These calculated values have been blurred a little, so none is exact

Calculations on the Lu–Ti complex (Lu_Hf–Ti_Hf) in baddeleyite-type HfO2 with approximate HSE06 yield a binding energy Eb for (Lu_Hf-Ti_Hf) (q = +2) formed from Lu_Hf (q = +1) + Ti_Hf (q = +1) (positive if bound) of -0.1 eV.

Calculations on the Mg–Sn complex (Mg_Zn–Sn_Ga) in InGaZnO4 (P2/m) (atomically ordered alloy) with approximate HSE06 yield a binding energy Eb for (Mg_Zn-Sn_Ga) (q = +1) formed from Mg_Zn (q = 0) + Sn_Ga (q = +1) (positive if bound) of -0.08 eV.

Calculations on the Al–Cu complex (Al_Si–Cu_i) in α-quartz SiO2 (P3_221) with approximate HSE06 yield a binding energy Eb for neutral pair from neutral constituents (positive if bound) of 6.56 eV.

Calculations on C on Si's site next to C on Si's site in zinc-blende SiGe (F-43m) (an ordered alloy) with approximate HSE06 (remark: C_Si–C_Si can rearrange into a lower defect; C_Si(0) can rearrange into a lower defect) yield a binding energy Eb for neutral pair from neutral constituents (positive if bound) of -0.08 eV.